| Formula | Symmetry | Case | Method | Remark | Result |
|---|---|---|---|---|---|
| a-Hf0.5In0.25B0.25O0.7N0.7 | - | - | ML-r2SCAN+rVV10 | a learned potential made the glass | modulus of elasticity 128 GPa |
| Eu3InO | Cm | - | ML-r2SCAN+rVV10 | - | predicted band-gap energy 0.00 eV |
| Sc4In2O9 | P-3c1 | Rh on In's site, in the growth that favours it most | ML-r2SCAN with HSE06 band edges | further charges may be stable | defect formation enthalpy with the Fermi energy at midgap 0.29 eV |
| zirconium carbide (100)/1L bismuth telluride contact | - | - | ML-r2SCAN+rVV10 | - | unrelaxed W_sep 0.51 J/m² |
| CaGdB18W5 | P3m1 | - | ML-PBEsol | - | predicted band-gap energy 0.00 eV |
| (110)-oriented Hf7CrSn2Pd10 surface | Im-3 | - | ML-PBEsol | - | surface energy 1.71 J/m² |
| U3CoC | Pmc21 | - | ML-r2SCAN | - | plasma frequency ω_p 1.76 eV |
| Au2InGa2 | P63/mmc | - | ML-r2SCAN | - | electrical resistivity at 300 K 13.0 uOhm cm |
| tetragonal Nb21S8(110) on trigonal BaMg2Sb2(0001) | - | - | ML-r2SCAN+rVV10 | this method failed a lab check | work of separation W_sep 2.03 J/m² |
| β-AlGa0.75In0.25O3/β-Ga2O3 heterojunction grown on β-In0.25Ga1.75O3(−201) | - | - | an ML model of a dielectric-dependent hybrid + SOC | this method failed a lab check | conduction-band offset (β-Ga2O3 minus β-AlIn0.25Ga0.75O3) -0.66 eV |
| Ba3GaTe4Br | I4/mcm | - | ML-r2SCAN+rVV10 | - | shear modulus G 18.1 GPa |
| bismuth orthoniobate | C2/c | - | ML-r2SCAN | - | r2SCAN electronic dielectric constant 6.10 |
| (010)-oriented Hf5Au2 surface | Cmcm | - | an ML model of the study of adsorption in HSE06+D4 (starting from r2SCAN's structures) | - | energy change on oxygen adsorption using the HSE06 hybrid functional with Grimme's D4 dispersion -2.74 eV |
| GaPO3 | Cm | - | ML-r2SCAN | - | predicted band-gap energy 3.36 eV |
| stannite Cu2CdSnTe4 | - | - | ML-r2SCAN+rVV10 | - | effective hole mass 0.49 m_0 |
| TiCo2H6 | Immm | - | ML-r2SCAN | - | E_f -0.10 eV/atom |
| strontium fluoride (110) covered by molybdenum(110) | - | - | ML-r2SCAN+rVV10 | this method failed a lab check | work of separation W_sep 0.59 J/m² |
| Sc2Se3 | C2/m | P on Se's site | ML-DD-RSH-CAM | further charges may be stable | acceptor ionization energy (-/0) 0.49 eV |
| NaTl3In2Cl6 | C2/m | - | ML-r2SCAN+rVV10 | - | predicted band-gap energy 2.07 eV |
| titanium carbide (100)/1L platinum disulfide contact | - | - | ML-r2SCAN+rVV10 with HSE06 band edges | this method failed a lab check | n-type SBH 0.72 eV |
| SrHfO3/NaSbO3 on BaSnO3(001) | - | - | an ML model of a dielectric-dependent hybrid + SOC | this method failed a lab check | conduction-band offset (NaSbO3 minus SrHfO3) -3.88 eV |
| cubic TiIr3(100) on cubic barium stannate (110) | - | - | ML-r2SCAN+rVV10 | this method failed a lab check | work of separation W_sep 2.85 J/m² |
| Zn4SiIr15W2 | P4mm | - | ML-r2SCAN | - | plasma frequency ω_p 4.06 eV |
| amorphous La65Ga20Nb15 oxide | - | - | ML-r2SCAN with HSE06's shift | a learned potential made the glass; this method failed a lab check | predicted Tauc optical gap 4.71 eV |
| MnFe5CoIr5 | R3m | - | ML-r2SCAN | - | shear modulus G 109 GPa |
| TlIBr | P-1 | - | ML-r2SCAN+rVV10 | without LO-TO splitting | highest-frequency Γ mode without LO–TO splitting 173 cm⁻¹ |
| orthorhombic antimony selenide (100) on orthorhombic Cs2P3(100) | - | - | ML-r2SCAN+rVV10 | this method failed a lab check | work of separation W_sep 0.33 J/m² |
| Cr21Fe3Sn8BC7 | Pm-3m | - | ML-r2SCAN | - | plasma frequency ω_p 1.58 eV |
| a-(SnO2)0.86(ZnO)0.14 | - | - | ML-r2SCAN | a learned potential made the glass | static k value 14.7 |
| Ba2Nd6RhPd | Pmn21 | - | ML-r2SCAN | 4f levels left out | predicted band-gap energy 0.00 eV |
| SrCaRh2As2 | P-3m1 | - | ML-r2SCAN | - | plasma frequency ω_p 4.93 eV |
| Sc3MnO6 | Amm2 | - | ML-r2SCAN+U | without LO-TO splitting | highest-frequency Γ mode without LO–TO splitting 689 cm⁻¹ |